Surrogate-model predictions for materials that may not exist (not simulated directly):

Task: estimate the ML-r2SCAN+rVV10 result for amorphous Zr41La38Pt21 oxide (remark: a learned potential made the glass).
Answer: volumetric mass density 6.3 g/cc

Task: estimate the ML-r2SCAN+rVV10 result for amorphous Hf57Co43 oxide (remark: a learned potential made the glass).
Answer: volumetric mass density 8.3 g/cc

Q: What does ML-r2SCAN+rVV10 give for Te-Ge-In-Ta glass (30 at.% Ge, 17 at.% In and 13 at.% Ta, balance Te) (remark: a learned potential made the glass)?
A: The volumetric mass density is 6.5 g/cc.

Task: estimate the ML-r2SCAN+rVV10 result for amorphous Si50Fe27La14Ti9 oxide (remark: a learned potential made the glass).
Answer: volumetric mass density 3.7 g/cc

Task: estimate the ML-r2SCAN result for glassy Fe-Hf-Mo-B (9 at.% Hf, 7 at.% Mo and 5 at.% B, balance Fe) (remark: a learned potential made the glass).
Answer: volumetric mass density 8.8 g/cc

Q: What does ML-r2SCAN+rVV10 give for hafnium zirconium magnesium oxide glass (Hf0.48Zr0.38Mg0.14O1.86) (remark: a learned potential made the glass)?
A: The volumetric mass density is 7.3 g/cc.

Task: estimate the ML-r2SCAN+rVV10 result for amorphous Ba70Ti30 oxide (remark: a learned potential made the glass).
Answer: volumetric mass density 5.1 g/cc

Q: What does ML-r2SCAN+rVV10 give for W30.2O28.6N41.2 glass (remark: a learned potential made the glass)?
A: The volumetric mass density is 8.6 g/cc.

Q: What does ML-r2SCAN give for amorphous Ti95Hf5 (remark: a learned potential made the glass)?
A: The volumetric mass density is 5.1 g/cc.

Task: estimate the ML-r2SCAN result for glassy Co-Fe-Zr-Al (34 at.% Fe, 12 at.% Zr and 10 at.% Al, balance Co) (remark: a learned potential made the glass).
Answer: volumetric mass density 7.5 g/cc

Q: What does ML-r2SCAN+rVV10 give for amorphous Ni51Hf49 oxynitride with 24% N (remark: a learned potential made the glass)?
A: The volumetric mass density is 8.5 g/cc.

Task: estimate the ML-r2SCAN+rVV10 result for Sc15.9Hf9.4La9Al6.5O46.2N13 glass (remark: a learned potential made the glass).
Answer: volumetric mass density 5.9 g/cc